# Learned estimates of DFT results for possibly hypothetical materials (not calculations)

- GaAs/Al0.5625Ga0.4375As heterojunction, (110) orientation, at the in-plane lattice constant of GaP0.875Sb0.125: ML-HSE06+SOC (remark: this method failed a lab check) electron barrier from the first layer into the second -0.12 eV
- copper metavanadate (CuV2O6) [C2/c], (110) facet: ML-r2SCAN+U+rVV10 ionization energy 8.53 eV
- Ba23SrBi15O64N [R3m]: ML-DFT (r2SCAN) (remark: without LO-TO splitting) highest zone-center phonon frequency 831 cm-1
- AlCu2Tm6 [Immm]: ML-r2SCAN+rVV10 bulk modulus 64 GPa
- In0.1875Al0.8125N/In0.3125Al0.6875N heterojunction, (0001) orientation, at the in-plane lattice constant of GaN: ML-HSE06+SOC (remark: this method failed a lab check) electron barrier from the first layer into the second -0.53 eV
- Ag2HgGeTe3S [Cm], Al on Hg's site, in the growth that favours it most: ML-r2SCAN+rVV10 with HSE06 band edges (remark: further charges may be stable) formation energy with Fermi level in mid gap 0.87 eV
- amorphous germanium-tellurium-selenium (35 at.% Ge, 24 at.% Te and 41 at.% Se): ML-r2SCAN+rVV10 (remark: a learned potential made the glass) Young's modulus 19.7 GPa
- single-layer ZrS3 in contact with W(111): ML-r2SCAN+rVV10 with HSE06 band edges (remark: this method failed a lab check) electron barrier 0.01 eV
- single-layer MoSSe (S side down) in contact with Sb(0001): ML-r2SCAN+rVV10 with HSE06 band edges (remark: this method failed a lab check) electron barrier 0.13 eV
- CuAsS4 [P-1]: ML-hybrid DFT (HSE06) electronic permittivity 5.85
- nickel containing dissolved titanium at 900 kelvin: ML-DFT (r2SCAN) free energy of segregation to grain boundaries -0.38 eV
- single-layer MoSe2 in contact with ZrSiS: ML-r2SCAN+rVV10 with HSE06 band edges (remark: this method failed a lab check) electron barrier 1.06 eV
- CaY6Si12PtO11 [P-1]: ML-DFT (r2SCAN) electronic permittivity by r2SCAN 8.4
- Ag6RbKS2O2 [P31m]: ML-hybrid DFT (HSE06) estimated band gap 1.88 eV
- barium metaniobate (BaNb2O6) [P4/m], (130) facet: ML-DFT (r2SCAN) surface energy 0.83 J/m2
- NaCu2PSe4 [I-42m], Se on Na's site: ML-r2SCAN with HSE06 band edges (remark: further charges may be stable) transition level above valence band (+1/0) 0.44 eV
- AlCdHgCuTe4 [P-42_1m]: ML-hybrid DFT (HSE06) estimated band gap 1.28 eV
- SiHfO3 [P2_1/c], silicon hopping between interstitial positions, ion charge: 3, path: the easiest: ML-r2SCAN+U on a learned potential's paths migration barrier 1.35 eV
- bilayer PNi2S2: ML-r2SCAN+rVV10 (remark: this method failed a lab check) work of separation 0.382 J/m²
- HfO2–largely disordered TiTl interface, with 7 O/nm² at the interface: ML-DFT (r2SCAN) (remark: a learned potential made the glass; this method failed a lab check) effective work function 3.97 eV
- ZrRu2–3C-SiC(001) interface: ML-r2SCAN with HSE06 band edges (remark: this method failed a lab check) electron barrier 0.51 eV
- TiLa2CaO6 (10-1) [P2_1/c]: ML-r2SCAN+rVV10 surface energy 1.28 J/m2
- Bi30Pt45As2 [P-1]: ML-r2SCAN+rVV10 estimated band gap 0.00 eV
- Sr2TeS [P63/mmc]: ML-r2SCAN+rVV10 shear modulus 27.7 GPa